Formula & Symmetry & Functional & Estimated band-gap energy [eV] \\
\hline
Hg30SnSe16Te16 & Cm & ML-HSE06 & 0.08 \\
USe15O48 & Cmmm & ML-DD-r²SCANH with spin-orbit coupling & 3.64 \\
LiNaO & I4/mmm & ML-DD-RSH-CAM with spin-orbit coupling & 7.16 \\
Rb$_2$GaAs$_2$ & P2$_1$/c & ML-HSE06 & 1.70 \\
W$_3$Pd$_5$Sb$_5$ & C2 & ML-HSE06 & 0.00 \\
YCsNa$_{2}$Cl$_{6}$ & #148 & ML-HSE06 & 6.73 \\
YScO3 & P63cm & ML-DD-RSH-CAM with spin-orbit coupling & 6.32 \\
Na$_2$ZnMnF$_8$ & C2/m & ML-HSE06 & 4.52 \\
Ti6MnBr12 & P-1 & ML-HSE06 & 1.93 \\
NaAgS$_2$O$_3$·H$_2$O & Pc & ML-HSE06 & 3.86 \\
Ca$_2$PbTiS$_6$ & Amm2 & ML-HSE06 & 0.98 \\
NiBiTeO$_6$ & P4$_2$nm & ML-HSE06 & 0.00 \\
Cd$_4$In$_8$Sn$_4$AsP$_{15}$ & Cm & ML-HSE06 & 1.15 \\
TlInP$_2$Se$_6$ & P-1 & ML-HSE06 & 1.99 \\
Mg$_3$ReI$_8$ & P2/m & ML-HSE06+D3 & 2.38 \\
Si6H11NO3 & P21 & ML-HSE06 & 5.36 \\
AgAlCr$_4$S$_8$ & C2/c & ML-DD-RSH-CAM with spin-orbit coupling & 2.25 \\
SrAuScTe$_3$ & P2$_1$/m & ML-GW (G₀W₀@r²SCAN) & 0.87 \\
SrBeRuC2 & I-4m2 & ML-HSE06 & 0.00 \\
Cs$_2$MgSiSb$_2$Se$_2$ & C2/c & ML-HSE06+D3 & 1.94 \\
C$_9$H$_{10}$N$_2$O$_5$ & P2$_1$ & ML-HSE06 & 3.65 \\
CuTiTeO$_6$ & C2/c & ML-HSE06 & 3.46 \\
AcSeBr & P2$_1$/c & ML-HSE06 & 3.60 \\
NaTaCl$_6$ & R-3 & ML-HSE06 & 3.93 \\
CsVTeO$_6$ & P312 & ML-HSE06 & 2.86 \\
Ra$_3$SiO & P1 & ML-HSE06 & 0.43 \\
MnBe6C3O14 & P-421m & ML-HSE06 & 5.34 \\
Rb3Sr4Ca2Cl15 & C2/c & ML-HSE06 & 6.60 \\
Ca$_3$ZnN$_3$ & P4/mmm & ML-HSE06 & 0.00 \\
Bi$_6$ZnO$_4$(VO$_4$)$_4$ & P1 & ML-HSE06 & 3.83 \\
Y$_6$Ge$_4$O$_{17}$ & P2/c & ML-HSE06 & 5.56 \\
ordered Mg$_{0.25}$Hg$_{0.75}$As$_4$ & P2$_1$ & ML-HSE06 with spin-orbit coupling & 0.91 \\